compound; method; remark; static relative permittivity εr
amorphous In60Hf14Sn13Al13 oxide; ML-r²SCAN; a learned potential made the glass; 15.7
a-Al0.63Si0.33Y0.04O1.665; ML-r²SCAN; a learned potential made the glass; 7.11
a-In0.48Zn0.27La0.25O1.365; ML-r²SCAN; a learned potential made the glass; 17.8
amorphous Al45Si32Mg23 oxide; ML-r²SCAN; a learned potential made the glass; 7.14
amorphous Ni84Pb16 oxide; ML-r²SCAN; a learned potential made the glass; 14.8
amorphous P42Se21Te37; ML-r²SCAN; a learned potential made the glass; 19.7
a-Ta0.63Al0.37O2.13; ML-r²SCAN; a learned potential made the glass; 13.4
a-Ta0.51La0.26Nb0.23O2.24; ML-r²SCAN; a learned potential made the glass; 20.3
a-Ta0.48Ge0.35Hf0.17O2.24; ML-r²SCAN; a learned potential made the glass; 12.9
a-K16Se84; ML-r²SCAN; a learned potential made the glass; 10.1
amorphous B51Al49 oxynitride with 24% N; ML-r²SCAN; a learned potential made the glass; 6.63
a-C21H20Nb59 (density 2.099 g/cm³); ML-r²SCAN; a learned potential made the glass; 16.1